Values estimated by a neural network for real and hypothetical materials (not first-principles results)

ML-r²SCAN+rVV10 gives Sc2PSe2 [C2/m] (remark: without LO-TO splitting) an ω_max(Γ) of 419 cm-1.

ML-r²SCAN+rVV10 with HSE06 band edges gives I4/mcm Mo2B(001) on F-43m GaAs(110) (remark: this method failed a lab check) an n-type Schottky barrier height of 0.48 eV.